Estimated by a model fitted to DFT

iridium oxide (100)/MgAu(111) interface by surrogate r2SCAN+rVV10 -> work of separation 2.73 J/m²
zinc tin phosphide (100)/BaHfN2(001) interface by surrogate r2SCAN+rVV10 -> work of separation 1.05 J/m²
SrTl(111)/BaMoO3(111) interface by surrogate r2SCAN+rVV10 -> work of separation 2.15 J/m²
P63/mcm Nb5N6(10-10) on R-3m Bi(01-12) by surrogate r2SCAN+rVV10 -> work of separation 1.88 J/m²